Surrogate-model predictions

crystal & system & theory & result \\
\hline
4H-SiC & K on the C sublattice directly beside the P_Si substitutional defect & surrogate HSE06 & energy lowering upon pairing, K_C(+1) + P_Si(+1) → K_C–P_Si(+2) 0.83 eV \\
monoclinic HfO2 & Ag_Hf-N_O complex & ML-estimated HSE06 & binding energy (positive if they attract) (Ag_Hf(-1) + N_O(+4) → Ag_Hf–N_O(+3)) 3.15 eV \\